Learned estimates of DFT results for materials that may not exist (not calculations).

At the ML-r2SCAN level, SrN<sub>2</sub>O<sub>6</sub> [P6<sub>3</sub>/mcm, No. 193] shows an ε(0) of 5.52.
At the ML-r2SCAN+D3 level, glassy Ga–Al–As–Sb (57 at.% Ga, 13 at.% Al, 19 at.% As and 11 at.% Sb) (remark: a learned potential made the glass) shows an estimated band gap (tail states excluded) of 1.66 eV.
According to ML-r2SCAN, NaSc(SO4)2 [Ima2] has an ε(0) of 8.1.
According to ML-HSE06, B<sub>3</sub>Ba<sub>3</sub>As<sub>5</sub> [P6<sub>3</sub>/mmc, No. 194] has an estimated VBM–CBM gap of 1.48 eV.